Crystal & Symmetry & Case & Theory & Surface energy [J/m2] \\
\hline
Ag5BiS6 & C2/m & (100) surface & ML-r2SCAN & 0.35 \\
Li2GeO2 & P-1 & (010) surface & ML-r²SCAN+rVV10 & 0.43 \\
Cs2Ca4AuZn4Ge5B24 & I-4 & (103) surface & ML-r2SCAN & 1.27 \\
Mg$_{4}$Zn$_{2}$As$_{2}$Te$_{3}$ & R$\bar{3}$m, rhombohedral & (0001)-oriented surface & ML-r²SCAN+rVV10 & 0.41 \\